Values estimated by a neural network for possibly hypothetical materials (not calculations):

At the ML-r2SCAN+rVV10 with HSE06 band edges level, a film of LaCuOSe(102) on NaYS2(0001) shows a VBO (LaCuOSe − NaYS2) of 1.37 eV.
According to ML-r2SCAN+rVV10 with HSE06 band edges, a film of Dy2O3(110) on BaSi2O5(100) (remark: 4f levels left out) has a VBO (Dy2O3 − BaSi2O5) of 1.47 eV.
According to ML-r2SCAN+rVV10 with HSE06 band edges, a film of ScAuSn(100) on HgCdTe2(001) [zincblende (100)] has a VBO (ScAuSn − HgCdTe2) of 0.96 eV.
At the ML-r2SCAN+rVV10 with HSE06 band edges level, a film of NaCl(100) on BaNiF6(10-10) shows a VBO (NaCl − BaNiF6) of 2.60 eV.
According to ML-r2SCAN+rVV10 with HSE06 band edges, a film of SrV2O6(100) on Ta3N5(001) has a VBO (SrV2O6 − Ta3N5) of -3.42 eV.
According to ML-r2SCAN+rVV10 with HSE06 band edges, a film of orthorhombic CaSnO3(001) on OsP2(101), fit 2 has a VBO (CaSnO3 − OsP2) of -3.13 eV.
At the ML-r2SCAN+rVV10 with HSE06 band edges level, a film of AlInAs2(100) [zincblende (110)] on SrS2(112) shows a VBO (AlInAs2 − SrS2) of 0.43 eV.
At the ML-r2SCAN+rVV10 with HSE06 band edges level, a film of Cs2TeCl6(110) on Rb2PtS2(001), fit 2 shows a VBO (Cs2TeCl6 − Rb2PtS2) of -2.44 eV.
According to ML-r2SCAN+rVV10 with HSE06 band edges, a film of Cu2HgSiSe4(110) on SrSiO3(100), fit 2 has a VBO (Cu2HgSiSe4 − SrSiO3) of 2.55 eV.
According to ML-r2SCAN+rVV10 with HSE06 band edges, a film of Li2O(111) on SnO2(101), fit 3 has a VBO (Li2O − SnO2) of 1.48 eV.
At the ML-r2SCAN+rVV10 with HSE06 band edges level, a film of Ca3VN3(010) on SnO2(110), fit 3 shows a VBO (Ca3VN3 − SnO2) of 2.99 eV.
At the ML-r2SCAN+rVV10 with HSE06 band edges level, I-42d AgAlS2(101) on Fm-3m SrO(100) shows a VBO (AgAlS2 − SrO) of 0.16 eV.
According to ML-r2SCAN+rVV10 with HSE06 band edges, a film of TiO2(110) (P4_2/mnm) on BeSe(110), fit 2 has a VBO (TiO2 − BeSe) of -2.34 eV.
According to ML-r2SCAN+rVV10 with HSE06 band edges, Pmn21 Cu2MgSiSe4(010) on Fm-3m ZrO2(111) has a VBO (Cu2MgSiSe4 − ZrO2) of 2.64 eV.
According to ML-r2SCAN+rVV10 with HSE06 band edges, a film of SrHfO3(101) on hexagonal GaN(11-20) has a VBO (SrHfO3 − GaN) of -1.47 eV.
At the ML-r2SCAN+rVV10 with HSE06 band edges level, a film of InGaSb2(100) [zincblende (110)] on TiNiSn(110) shows a VBO (InGaSb2 − TiNiSn) of 0.07 eV.
According to ML-r2SCAN+rVV10 with HSE06 band edges, a film of CrSi2(10-10) on BeSe(111)B, fit 3 has a VBO (CrSi2 − BeSe) of 1.32 eV.
At the ML-r2SCAN+rVV10 with HSE06 band edges level, a film of Rb2PtC2(10-10) on Ba3In2O6(001) shows a VBO (Rb2PtC2 − Ba3In2O6) of 1.99 eV.
At the ML-r2SCAN+rVV10 with HSE06 band edges level, Fm-3m CaS(100) on P-3m1 BaMg2As2(0001) shows a VBO (CaS − BaMg2As2) of -1.64 eV.
According to ML-r2SCAN+rVV10 with HSE06 band edges, a film of ZnSnAs2(101) on CaMg2N2(10-11), fit 3 has a VBO (ZnSnAs2 − CaMg2N2) of 0.48 eV.
According to ML-r2SCAN+rVV10 with HSE06 band edges, R-3m RbTmS2(0001) on P63/mmc GaS(0001) (remark: 4f levels left out) has a VBO (RbTmS2 − GaS) of 1.85 eV.
At the ML-r2SCAN+rVV10 with HSE06 band edges level, a film of SiS2(010) on AlAs(110) shows a VBO (SiS2 − AlAs) of -1.37 eV.
At the ML-r2SCAN+rVV10 with HSE06 band edges level, a film of triclinic HfZrO4(001) [baddeleyite (001)] on SiGe(110) shows a VBO (HfZrO4 − SiGe) of -4.07 eV.
According to ML-r2SCAN+rVV10 with HSE06 band edges, P-4m2 AlInAs2(100) [zincblende (110)] on Fd-3m Si(110) has a VBO (AlInAs2 − Si) of -0.25 eV.
At the ML-r2SCAN+rVV10 with HSE06 band edges level, I4/mmm SnF4(001) on Pbam Ca2SnO4(010) shows a VBO (SnF4 − Ca2SnO4) of -3.74 eV.
According to ML-r2SCAN+rVV10 with HSE06 band edges, a film of Na2PtO2(001) on Sc2Se3(001) has a VBO (Na2PtO2 − Sc2Se3) of -0.34 eV.
At the ML-r2SCAN+rVV10 with HSE06 band edges level, R-3m TlBiS2(01-12) on F-43m ThNiSn(100) shows a VBO (TlBiS2 − ThNiSn) of -0.51 eV.
At the ML-r2SCAN+rVV10 with HSE06 band edges level, P-3m1 CaZn2As2(0001) on I-4 ZnIn2Se4(001), fit 2 shows a VBO (CaZn2As2 − ZnIn2Se4) of 1.16 eV.
At the ML-r2SCAN+rVV10 with HSE06 band edges level, a film of K2SnCl6(111) on TeO3(01-12) shows a VBO (K2SnCl6 − TeO3) of 1.70 eV.
At the ML-r2SCAN+rVV10 with HSE06 band edges level, a film of GdScO3(001) on AlGaAs2(100) [zincblende (110)] (remark: 4f levels left out) shows a VBO (GdScO3 − AlGaAs2) of -2.74 eV.
At the ML-r2SCAN+rVV10 with HSE06 band edges level, Fm-3m SnTe(110) on R-3c NdAlO3(11-20) (remark: 4f levels left out) shows a VBO (SnTe − NdAlO3) of 3.79 eV.
At the ML-r2SCAN+rVV10 with HSE06 band edges level, a film of Rb2TeCl6(100) on rhombohedral Al2O3(11-23) shows a VBO (Rb2TeCl6 − Al2O3) of 0.30 eV.